Machine-learning estimates, not calculations

estimated hybrid DFT (HSE06) run on 4H-SiC [P63mc], B on C's site next to interstitial F finished: pairing energy ((B_{C}–F_{i})^2- from B_{C}^1- + F_{i}^1-, positive = bound) = -0.35 eV
surrogate hybrid DFT (HSE06) run on w-AlN, Ge-for-Al substitution paired with a Be interstitial finished: pairing energy ((Ge_{Al}–Be_{i})^1- from Ge_{Al}^1- + Be_{i}^0, positive = bound) = 1.08 eV
ML-predicted hybrid DFT (HSE06) run on cubic GaSb, Fe-for-Ga substitution paired with a Li interstitial finished: pairing energy (neutral pair from neutral constituents, positive = bound) = 1.14 eV
ML-estimated hybrid DFT (HSE06) run on ZrHfO4 [No. 7], C interstitial paired with a Fe interstitial, ordered mixed crystal finished: pairing energy ((C_{i}–Fe_{i})^6+ from C_{i}^4+ + Fe_{i}^2+, positive = bound) = -0.76 eV
estimated hybrid DFT (HSE06) run on wurtzite ZnO [P63mc], Ga on Zn's site next to Lu on Zn's site finished: pairing energy ((Ga_{Zn}–Lu_{Zn})^2+ from Ga_{Zn}^1+ + Lu_{Zn}^1+, positive = bound) = -0.44 eV
estimated hybrid DFT (HSE06) run on beta-Si3N4 [No. 176], S-for-N substitution paired with a Li interstitial finished: pairing energy (neutral pair from neutral constituents, positive = bound) = 2.32 eV
ML-hybrid DFT (HSE06) run on diamond cubic Si [Fd-3m], interstitial Co next to interstitial vanadium (V, which isn't a vacancy) finished: pairing energy ((Co_{i}–vanadium_{i})^1+ from Co_{i}^1+ + vanadium_{i}^0, positive = bound) = 0.59 eV
ML-estimated hybrid DFT (HSE06) run on wurtzite BeO [P63mc], Re on Be's site next to interstitial H finished: pairing energy (E_F at the VBM, positive = bound) = -2.27 eV
surrogate hybrid DFT (HSE06) run on ZnGaInO4 [No. 10], Al-for-In substitution paired with a Cr interstitial, ordered mixed crystal finished: pairing energy (neutral pair from neutral constituents, positive = bound) = 0.27 eV
ML-estimated hybrid DFT (HSE06) run on bixbyite Sc2O3, In-for-Sc substitution paired with a Se-for-O substitution finished: pairing energy ((In_{Sc}–Se_{O})^2- from In_{Sc}^2- + Se_{O}^0, positive = bound) = 0.7 eV
ML-estimated hybrid DFT (HSE06) run on cubic CdTe, Ni interstitial paired with a vanadium interstitial finished: pairing energy ((Ni_{i}–vanadium_{i})^2+ from Ni_{i}^1+ + vanadium_{i}^1+, positive = bound) = 0.06 eV
surrogate hybrid DFT (HSE06) run on β-Ga2O3, Zn-for-Ga substitution paired with interstitial O finished: pairing energy ((Zn_{Ga}–O_{i})^3- from Zn_{Ga}^1- + O_{i}^2-, positive = bound) = -0.63 eV
surrogate hybrid DFT (HSE06) run on baddeleyite-type HfO2, Ti-for-Hf substitution paired with a Be interstitial finished: pairing energy ((Ti_{Hf}–Be_{i})^0 from Ti_{Hf}^1- + Be_{i}^1+, positive = bound) = 1.4 eV
ML-estimated hybrid DFT (HSE06) run on rutile TiO2 [P42/mnm], interstitial Li next to interstitial Ni finished: pairing energy ((Li_{i}–Ni_{i})^3+ from Li_{i}^1+ + Ni_{i}^2+, positive = bound) = 0.02 eV
ML-predicted hybrid DFT (HSE06) run on zinc-blende GaAs, Fe-for-Ga substitution paired with a F interstitial finished: pairing energy (E_F at midgap, positive = bound) = 0 eV
ML-hybrid DFT (HSE06) run on monoclinic ZrO2, Ba-for-Zr substitution paired with a Sr-for-Zr substitution finished: pairing energy ((Ba_{Zr}–Sr_{Zr})^4- from Ba_{Zr}^2- + Sr_{Zr}^2-, positive = bound) = -0.33 eV
estimated hybrid DFT (HSE06) run on wurtzite GaN, Sr-for-Ga substitution paired with the Ga vacancy finished: pairing energy ((Sr_{Ga}–V_{Ga})^2- from Sr_{Ga}^1- + V_{Ga}^1-, positive = bound) = 0.6 eV
ML-predicted hybrid DFT (HSE06) run on alpha-CaF2, Hf-for-Ca substitution paired with a Na-for-Ca substitution finished: pairing energy ((Hf_{Ca}–Na_{Ca})^2- from Hf_{Ca}^1- + Na_{Ca}^1-, positive = bound) = -0.2 eV
estimated hybrid DFT (HSE06) run on MgO [Fm-3m], B on Mg's site next to interstitial Ni finished: pairing energy ((B_{Mg}–Ni_{i})^1+ from B_{Mg}^1+ + Ni_{i}^0, positive = bound) = 1.68 eV
estimated hybrid DFT (HSE06) run on θ-Al2O3, Hf-for-Al substitution paired with a P-for-O substitution finished: pairing energy (E_F at midgap, positive = bound) = 0.94 eV
estimated hybrid DFT (HSE06) run on alpha-quartz SiO2, Be-for-Si substitution paired with a Ga-for-Si substitution finished: pairing energy ((Be_{Si}–Ga_{Si})^1- from Be_{Si}^0 + Ga_{Si}^1-, positive = bound) = 0.93 eV
estimated hybrid DFT (HSE06) run on cubic BAs [F-43m], C on B's site next to Ti on B's site finished: pairing energy ((C_{B}–Ti_{B})^2+ from C_{B}^1+ + Ti_{B}^1+, positive = bound) = -0.23 eV
surrogate hybrid DFT (HSE06) run on c-In2O3, Mg-for-In substitution paired with interstitial O finished: pairing energy ((Mg_{In}–O_{i})^2+ from Mg_{In}^0 + O_{i}^2+, positive = bound) = 1.16 eV
estimated hybrid DFT (HSE06) run on Ge-I, Si substitutional paired with a Na interstitial finished: pairing energy (E_F at the CBM, positive = bound) = -0.01 eV
ML-estimated hybrid DFT (HSE06) run on 2H-WS2 [P63/mmc], Nb on W's site next to Se on S's site finished: pairing energy ((Nb_{W}–Se_{S})^1- from Nb_{W}^1- + Se_{S}^0, positive = bound) = -0.06 eV